Approximate values: calculated results with some random noise added.

Note that the approximate DFT-r2SCAN interface segregation energy E_seg with respect to bulk Ge for interstitial Br at the Ge/Si(110) interface (1.59×10¹⁴ per cm²) (remark: another sort of site lies lower) is 0.07 eV.
The approximate DFT-r2SCAN number for the lowest total energy found for defects 4.09 Å apart minus that of the nearest pair in the -2 charge state of Al on Hf's site next to N on O's site in HfZrO4 (Pc, an ordered alloy) is about -0.1 eV.
Approximate DFT-r2SCAN predicts the segregation energy per point defect for a Σ17(410) grain boundary in W with B in hole 1 to be about -4.2 eV.
According to approximate DFT-HSE06, the (0/−1) defect level above the top of the valence band for Li on Al's site next to Ti on Al's site in wurtzite AlN (P63mc) equals about 1.3 eV.
Within approximate DFT-r2SCAN, the energy of partitioning from GaN into Al0.25Ga0.75N for substitutional O on the N site at the Al0.25Ga0.75N/GaN(0001) interface (2.85×10¹⁴ per cm²) comes to -0.05 eV.
Approximate DFT-HSE06 highest TS energy among impurity hops for the germanium–vacancy pair moving on the aluminum sublattice in corundum aluminum(III) oxide (2- charge state): about 2.1 eV.
In the case of Nb on Hf's site next to Sn on Hf's site in monoclinic HfO2 (P21/c), the binding energy of the complex (neutral pair from neutral constituents, > 0 is attractive) from approximate DFT-HSE06 is about -0.1 eV.
Note that the approximate DFT-r2SCAN metastable (+2/+1) defect level above the top of the valence band for calcium incorporated on the gallium sublattice complexed with carbon incorporated on the oxygen sublattice in β-gallium sesquioxide (C2/m, no. 12) (remark: the host may rearrange around C_O–Ca_Ga(+1)) is about 1.82 eV.
Approximate DFT-HSE06 metastable (−1/−2) defect level above the top of the valence band for a gallium vacancy complexed with cadmium incorporated on the gallium sublattice in wurtzite gallium mononitride (P63mc, no. 186) (remark: Cd_Ga–v_Ga can rearrange into a lower defect): about 1.96 eV.
Method: approximate DFT-r2SCAN; property: highest TS energy among impurity hops; structure: the tantalum–vacancy pair moving on the titanium sublattice in rutile titanium(IV) oxide (3- charge state); value: about 1.82 eV.
With the approximate HSE06 with spin–orbit coupling functional, the conduction-band edge of Si0.46875Ge0.53125 above that of Si for the silicon/Ge0.53125Si0.46875 heterojunction on Si(001) works out to 0.25 eV.
What does approximate r2SCAN+rVV10 with HSE06 band edges give for the valence-band edge of BiClTe above that of Mg(OH)2 of a vertical magnesium hydroxide/BiClTe heterostructure of monolayers (remark: this method failed a lab check: barrier for holes)? about -0.22 eV.
With exchange and correlation described by approximate dielectric-dependent hybrid with spin–orbit coupling, the valence-band edge of β-Ga2O3 above that of β-Al0.25Ga1.75O3 for the β-Ga2O3/β-Ga1.75Al0.25O3 heterojunction on β-Al1.5In0.5O3(−201) (remark: this method failed a lab check: barrier for holes) is -0.12 eV.
At the approximate DFT-HSE06 level, the (−2/−3) defect level above the top of the valence band for a boron vacancy in h-boron nitride (remark: v_B(-3) may not be converged; v_B can rearrange into a lower defect) is 4.75 eV.
With the approximate r2SCAN (VASP, relaxed, k points: 4) functional, the electron barrier height shift for substitutional Ga on Si site 1 (2 Ge and 2 Si neighbors) in layer 4 of the a-Ti0.50(Si,Ge)0.50/Si0.5Ge0.5 interface (sample 1) works out to about 0.8 eV.
System: P-3m1 SrZn2As2(0001) on F-43m BN(110); functional: approximate r2SCAN+rVV10 with HSE06 band edges; conduction-band edge of SrZn2As2 above that of BN: -1.22 eV.
The approximate HSE06 with spin–orbit coupling valence-band edge of CdSe0.5625Te0.4375 above that of CdS0.1875Se0.0625Te0.75 for the CdTe0.4375Se0.5625/CdS0.1875Se0.0625Te0.75 heterojunction on MgTe(001) is about -0.3 eV.
In this work, the metastable (+1/0) defect level below the bottom of the conduction band for nitrogen incorporated on the oxygen sublattice complexed with magnesium incorporated on the aluminum sublattice in rhombohedral lanthanum aluminium oxide (remark: Mg_Al–N_O(+1) has rearranged away from the named sites; the host may rearrange around Mg_Al–N_O(+1); Mg_Al–N_O(0) is lower with its parts further apart) at the approximate DFT-HSE06 level is 3.3 eV.
